# Values estimated by a neural network for possibly hypothetical materials (not calculations)

According to ML-r²SCAN with HSE06 band edges, TiPt8 on AlGaN2(000-1) (remark: this method failed a lab check) has a p-SBH of 2.1 eV. At the ML-r²SCAN with HSE06 band edges level, PtGe on 6H-SiC(0001) (remark: this method failed a lab check) shows a p-SBH of 1.4 eV. At the ML-r²SCAN with HSE06 band edges level, the interface between YIr and Si (110), with segregated Ge (remark: this method failed a lab check) shows a p-SBH of 0.7 eV. According to ML-r²SCAN with HSE06 band edges, NiZn on Ge(111) (remark: this method failed a lab check) has a p-SBH of 0.1 eV. According to ML-r²SCAN with HSE06 band edges, the interface between TiSi2 and ZnO (10-10) (remark: this method failed a lab check) has a p-SBH of 2.8 eV. At the ML-r²SCAN with HSE06 band edges level, the interface between La2Sn5 and O-terminated diamond (111) (remark: this method failed a lab check) shows a p-SBH of 1.2 eV. According to ML-r²SCAN with HSE06 band edges, the interface between ZrB12 and β-Ga2O3 (100) (remark: this method failed a lab check) has a p-SBH of 4.1 eV. According to ML-r²SCAN with HSE06 band edges, Y2Au on Ge(111) (remark: this method failed a lab check) has a p-SBH of 0.3 eV. At the ML-r²SCAN with HSE06 band edges level, TiC on Si(110), with segregated Sr (remark: this method failed a lab check) shows a p-SBH of 0.8 eV. According to ML-r²SCAN with HSE06 band edges, W on β-Ga2O3(100) (remark: this method failed a lab check) has a p-SBH of 3.9 eV. At the ML-r²SCAN with HSE06 band edges level, the interface between Ti2Pd3 and InGaP2 (001) (remark: this method failed a lab check) shows a p-SBH of 1.0 eV. At the ML-r²SCAN with HSE06 band edges level, the interface between LaSe and BAs (001) (remark: this method failed a lab check) shows a p-SBH of 0.2 eV.